ML estimates for known or invented materials:

Calculations on Li3Mg2VO6 (Fddd) with ML-r²SCAN yield a band gap Eg neglecting spin-orbit coupling (r2SCAN) of 2.27 eV.
With ML-r²SCAN, we obtain for Na3Cd2NbO6 (Fddd) a band gap Eg neglecting spin-orbit coupling (r2SCAN) of 2.95 eV.
Calculations on Cs2WS4 (cesium tetrathiotungstate) (Pnma) with ML-r²SCAN yield a band gap Eg neglecting spin-orbit coupling (r2SCAN) of 2.35 eV.
With ML-r²SCAN, we obtain for Ba16Sr8CuHg7Se32 (P21/c) a band gap Eg neglecting spin-orbit coupling (r2SCAN) of 0.65 eV.
With ML-r²SCAN, we obtain for LiSr2PaS5 (Cmc21) a band gap Eg neglecting spin-orbit coupling (r2SCAN) of 1.55 eV.
With ML-r²SCAN, we obtain for Sr4Bi2O (I4mm) a band gap Eg neglecting spin-orbit coupling (r2SCAN) of 1.31 eV.
With ML-r²SCAN, we obtain for O20H14N6NiS4 (P-1) a band gap Eg neglecting spin-orbit coupling (r2SCAN) of 3.30 eV.
With ML-r²SCAN, we obtain for PuIBrF (R3m) a band gap Eg neglecting spin-orbit coupling (r2SCAN) of 0.83 eV.